Output of a DFT surrogate for known or invented materials (not simulated directly).

Ba8 Ge1 Zn3 (R-3m, no. 166) | ML-r²SCAN+rVV10 | interband ε2 (2 eV): 9.5
Pt4 Te1 (P3m1, no. 156) | ML-r2SCAN | elastic constant (C12): 155 GPa
PdTe(10-10) [P6_3/mmc]/CuBSe2(103) [I-42d] stack | ML-r²SCAN+rVV10 | interface dipole: -0.05 eV
Bi1 La1 Zr1 (I4/mmm, no. 139) | ML-r2SCAN | highest plasma frequency: 3.23 eV